crystal & symmetry & theory & permittivity at 633 nm (ε1) \\
\hline
Mg2Pd3Si6 & P-3m1, no. 164 & ML-r2SCAN & 3 \\
Ba2Pd6GeSb & R-3m & ML-r2SCAN & 2 \\